Output of a DFT surrogate for known or invented materials

At the ML-r2SCAN+rVV10 level, a hexagonal Nd2O3(01-11)/tetragonal NiSi3P4(100) stack, fit 2 (remark: this method failed a lab check) shows a work of separation of 1.2 J/m².

According to ML-r2SCAN+rVV10, an orthorhombic TaNi3(001)/cubic InP(100) stack, fit 2 (remark: this method failed a lab check) has a work of separation of 3.0 J/m².

According to ML-r2SCAN+rVV10, Cmc21 Ag2GeS3(100) on F-43m InSb(110) (remark: this method failed a lab check) has a work of separation of 0.3 J/m².

At the ML-r2SCAN+rVV10 level, a benitoite-type BaTiSi3O9(0001)/cubic Si(111) stack, fit 3 (remark: this method failed a lab check) shows a work of separation of 2.4 J/m².

According to ML-r2SCAN+rVV10, Fm-3m Mg2Sn(110) on Pnma LaScO3(100) (remark: this method failed a lab check) has a work of separation of 1.3 J/m².

At the ML-r2SCAN+rVV10 level, a rhombohedral NiS(02-21)/C-type Dy2O3(110) stack (remark: this method failed a lab check) shows a work of separation of 1.1 J/m².

At the ML-r2SCAN+rVV10 level, a rhombohedral ScCl3(0001)/cubic ZrO2(111) stack (remark: this method failed a lab check) shows a work of separation of 0.3 J/m².

At the ML-r2SCAN+rVV10 level, a face-centered cubic Pt(100)/orthorhombic RuAs2(010) stack (remark: this method failed a lab check) shows a work of separation of 3.1 J/m².

According to ML-r2SCAN+rVV10, F-43m ZnS(100) on P42/nmc ZrO2(100), fit 3 (remark: this method failed a lab check) has a work of separation of 1.1 J/m².

According to ML-r2SCAN+rVV10, Fm-3m SrTe(100) on Fd-3m MgCu2(111) (remark: this method failed a lab check) has a work of separation of 1.1 J/m².

According to ML-r2SCAN+rVV10, Fm-3m SrF2(111) on P63/mmc MnBi(10-10) (remark: this method failed a lab check) has a work of separation of 0.3 J/m².

According to ML-r2SCAN+rVV10, a tetragonal ScVO4(100)/cubic Xe(111) stack (remark: this method failed a lab check) has a work of separation of 0.2 J/m².

According to ML-r2SCAN+rVV10, Pnma Cr3C(011) on Fm-3m HfB12(100) (remark: this method failed a lab check) has a work of separation of 5.1 J/m².

According to ML-r2SCAN+rVV10, an α-Al(100)/tetragonal CdZnTe2(100) [zincblende (110)] stack (remark: this method failed a lab check) has a work of separation of 0.6 J/m².

At the ML-r2SCAN+rVV10 level, a hexagonal NdGa2(10-11)/B1 MgO(100) stack (remark: this method failed a lab check) shows a work of separation of 0.6 J/m².

At the ML-r2SCAN+rVV10 level, an orthorhombic YGe3(010)/B1 MgO(100) stack (remark: this method failed a lab check) shows a work of separation of 0.8 J/m².